Values estimated by a neural network for known or invented materials (not calculations).

According to ML-r2SCAN meta-GGA, Ta₆As₅ [P3₁12] has a ρ of 12.6 g/cc.
At the ML-r2SCAN meta-GGA level, CuTh₇S₅ [Cmcm] shows a ρ of 9.7 g/cc.